Machine-learning estimates

Hf3N4 (Pnma), N migration by the vacancy mechanism, charge: -3, path: the easiest
functional: ML-r2SCAN on a learned potential's paths
diffusion barrier: 1.72 eV

CuAuO4F2 (Cm)
functional: ML-r2SCAN
remark: without LO-TO splitting
highest-frequency Γ mode without LO–TO splitting: 1165 cm⁻¹

SmCr2Si2 (I4/mmm), Cr_i migration, path: the easiest
functional: ML-r2SCAN on a learned potential's paths
diffusion barrier: 0.73 eV

AgZnPS4 (Pna2_1), native phosphorus interstitial (P_i), growth conditions giving the lowest defect formation energy
functional: ML-r2SCAN with HSE06 band edges
remark: further charges may be stable
defect formation energy at mid-gap: 2.95 eV